Within ML-r2SCAN+rVV10, AcS<sub>2</sub> (I4/mcm) is found to have a Debye temperature from the first moment of the phonon density of states of 328 K.
Within ML-r2SCAN+U, RbAlVF<sub>6</sub> (Imma) is found to have a Debye temperature from the first moment of the phonon density of states of 570 K.
MnCSO3F3 (P1) was studied in ML-r2SCAN+rVV10, where its Debye temperature from the first moment of the phonon density of states equals 921 K.
Within ML-r2SCAN+rVV10, Sr<sub>6</sub>Te<sub>2</sub>Se<sub>3</sub>S (C2/m) is found to have a Debye temperature from the first moment of the phonon density of states of 226 K.
tetragonal V<sub>5</sub>Si<sub>3</sub> was studied in ML-r2SCAN meta-GGA, where its Debye temperature from the first moment of the phonon density of states equals 552 K.
Within ML-r2SCAN meta-GGA, triclinic Ca₁₀I₃N₁₀Ti (P1̄) is found to have a Debye temperature from the first moment of the phonon density of states of 559 K.
Within ML-r2SCAN meta-GGA, YAgGe (F-43m) is found to have a Debye temperature from the first moment of the phonon density of states of 251 K.
Ni(HTeO4)2 (P21/c) was studied in ML-r2SCAN+U, where its Debye temperature from the first moment of the phonon density of states equals 1123 K.
Within ML-r2SCAN meta-GGA, Sr<sub>3</sub>Al<sub>3</sub>Ge<sub>2</sub>AsO<sub>14</sub> (R-3m) is found to have a Debye temperature from the first moment of the phonon density of states of 787 K.
HfSiSe<sub>4</sub> (Imma) was studied in ML-r2SCAN+rVV10, where its Debye temperature from the first moment of the phonon density of states equals 332 K.
Within ML-r2SCAN+U, Ca<sub>2</sub>CoHfO<sub>6</sub> (P2<sub>1</sub>/c) is found to have a Debye temperature from the first moment of the phonon density of states of 665 K.
Within ML-r2SCAN meta-GGA, SrGaGeH (I4mm) is found to have a Debye temperature from the first moment of the phonon density of states of 661 K.
AlNbO4 (Pbcn) was studied in ML-r2SCAN meta-GGA, where its Debye temperature from the first moment of the phonon density of states equals 821 K.
Within ML-r2SCAN meta-GGA, Nb2Ir2InBi (I-42d) is found to have a Debye temperature from the first moment of the phonon density of states of 292 K.
Within ML-r2SCAN meta-GGA, Y<sub>2</sub>ScNbO<sub>7</sub> (Imma) is found to have a Debye temperature from the first moment of the phonon density of states of 657 K.
Sr2BiTeS2 (I4/mmm) was studied in ML-r2SCAN+rVV10, where its Debye temperature from the first moment of the phonon density of states equals 250 K.